To the reader: each result here is what a machine-learned model estimates the named functional would give, not a calculation or measurement. Some random noise has been added.

Result for Ba(110) on Zr-ended ZrB2(0001) (aluminium diboride structure) with O at a dose of 8.7e14 cm^-2 trapped beneath the film (remark: not checked against measurements), surrogate r2SCAN level, relaxed separation work (lower of the values for leaving the impurity on the film or on the substrate): 1.34 J/m2.
Here the work of adhesion (energy per area to part the interface into relaxed surfaces, leaving the impurity where the energy is lower) for a layer of K(110) on a substrate of rock salt-type TiN(110) with S at 0.50 monolayer coverage sandwiched between them (remark: not checked against measurements) is given by surrogate r2SCAN as 1.0 J/m2.
Here the interfacial work of separation for the interface between CuAu(101) and NaF(001) (rock salt structure) containing a sheet density of 5.6e14 N atoms per cm² (remark: this method failed a lab check: a work of adhesion's change between two substrates) is given by surrogate r2SCAN+rVV10 as 0.4 J/m2.
The surrogate r2SCAN number for the relaxed work of separation (impurity left on the energetically preferred surface) of an interface holding a sheet density of 5.1e14 P atoms per cm² between RuAl(110) and β-gallia-type Al2O3(100) (remark: not checked against measurements) is 0.1 J/m².
In the case of Sn(100) in contact with CoSi2(110) (fluorite structure) across an interface containing a sheet density of 2.5e14 C atoms per cm² (remark: this method has passed no lab check, and failed one on pairs that react), the relaxed work of adhesion from surrogate r2SCAN+rVV10 is about 2.1 J/m2.
Next is a vacancy with two Mg on neighbouring lattice sites in silicon after capturing an extra Hf atom between lattice sites, where surrogate HSE06 puts the interstitial trapping energy (energy before capture minus energy after, neutral charge states throughout) at 2.31 eV.
Note on the Na(110)/Ti-ended Ti5Si3(10-11) (Mn5Si3 structure) boundary decorated with 7.4 atoms of N per square nanometre (remark: not checked against measurements): film-substrate work of separation (including relaxation, with the impurity remaining on the surface where it is more stable) with surrogate r2SCAN is 1.2 J/m².
